{"compound": "Ag3Pt5O14", "space_group": "P-6m2", "method": "ML-r²SCAN", "remark": "without LO-TO splitting", "highest-frequency Γ mode without LO–TO splitting [cm⁻¹]": 656}